Machine-learning estimates, not calculations

hexagonal NiAs(101̄1) deposited on cubic LaH₂(111) by estimated r²SCAN+rVV10 → work of separation 2.28 J/m²
orthorhombic TaNi₃(010) deposited on monoclinic As₂Se₃(010) by estimated r²SCAN+rVV10 (remark: this method failed a lab check: work of separation) → work of separation 2.56 J/m²
orthorhombic PtSi(101) deposited on cubic HfRu(110) by estimated r²SCAN+rVV10 → work of separation 3.83 J/m²
tetragonal MoSi₂(101) deposited on L10 NbIr(101) by estimated r²SCAN+rVV10 → work of separation 4.13 J/m²
P6/mmm Li3N(10-10) on Fm-3m LaN(100) by estimated r²SCAN+rVV10 → work of separation 1.34 J/m²
body-centered tetragonal In(101) deposited on α-Al(110) by estimated r²SCAN+rVV10 → work of separation 1.23 J/m²
D88 Ti₅Si₃(0001) deposited on hexagonal Ho(0001) by estimated r²SCAN+rVV10 → work of separation 3.15 J/m²
Pm-3m FeRh(110) on Fd-3m LaRh2(110) by estimated r²SCAN+rVV10 → work of separation 3.62 J/m²